Machine-learning estimates, not calculations

NdCd(100) on a CaCl2(110) substrate by surrogate r2SCAN+rVV10 (remark: this method failed a lab check: work of separation) => work of separation 0.6 J/m²
Pt2Te3(0001) on a Ti2C(111) substrate by surrogate r2SCAN+rVV10 => work of separation 2.6 J/m²
InAs(110) on a BeS(110) substrate by surrogate r2SCAN+rVV10 => work of separation 0.2 J/m²
Ru5Si3(100) on a V2AlC(0001) substrate by surrogate r2SCAN+rVV10 => work of separation 5.5 J/m²
Fm-3m Ag(110) on P4/nmm LaSF(001) by surrogate r2SCAN+rVV10 (remark: this method failed a lab check: work of separation) => work of separation 0.9 J/m²
La(111)–NbB(111) interface by surrogate r2SCAN+rVV10 (remark: this method has passed no lab check, and failed one on pairs that react) => work of separation 3 J/m²
NdPt2(110) on a Pm(0001) substrate by surrogate r2SCAN+rVV10 => work of separation 3.2 J/m²
Pm-3m TbMg(100) on P63/mmc MoS2(0001) by surrogate r2SCAN+rVV10 (remark: this method failed a lab check: work of separation) => work of separation 2.1 J/m²
R-3c InF3(01-12) on R-3m Ba3As2O8(0001) by surrogate r2SCAN+rVV10 => work of separation 0.4 J/m²
FeS2(100) on a MgTe(11-20) substrate by surrogate r2SCAN+rVV10 => work of separation 0.6 J/m²
Cr3C2(100) on a PtP2(100) substrate by surrogate r2SCAN+rVV10 (remark: this method failed a lab check: work of separation) => work of separation 3.6 J/m²
ScGe(010) on a Bi2Al4O9(010) substrate by surrogate r2SCAN+rVV10 (remark: this method failed a lab check: work of separation) => work of separation 1.6 J/m²
In(101) on a V2C(010) substrate by surrogate r2SCAN+rVV10 => work of separation 2.8 J/m²
Ni(111) on a Bi2Te2Se(0001) substrate by surrogate r2SCAN+rVV10 (remark: this method failed a lab check: work of separation) => work of separation 1.5 J/m²
BaZrN2(001) on an Al4C3(0001) substrate by surrogate r2SCAN+rVV10 => work of separation 1 J/m²
MoB2(10-14) on a TbMg(100) substrate by surrogate r2SCAN+rVV10 => work of separation 3.3 J/m²
HfTe2(0001) on a LaRh(010) substrate by surrogate r2SCAN+rVV10 => work of separation 1 J/m²
Ba2CaWO6(101) on a RbErO2(0001) substrate by surrogate r2SCAN+rVV10 => work of separation 0.9 J/m²
PrMg2(111) on a Cr2AlC(0001) substrate by surrogate r2SCAN+rVV10 => work of separation 3.2 J/m²
ErAs(100) on a MgAl2O4(100) substrate by surrogate r2SCAN+rVV10 (remark: this method failed a lab check: work of separation) => work of separation 1.7 J/m²
cubic Pr2O3(110) on an YScO3(001) substrate by surrogate r2SCAN+rVV10 => work of separation 1.7 J/m²
hexagonal NbN(10-12) on a Ti(10-10) substrate by surrogate r2SCAN+rVV10 => work of separation 5.1 J/m²
ScAuSn(100) on a BaHCl(001) substrate by surrogate r2SCAN+rVV10 => work of separation 0.7 J/m²
NiAl(110) on a NiB(111) substrate by surrogate r2SCAN+rVV10 => work of separation 3.4 J/m²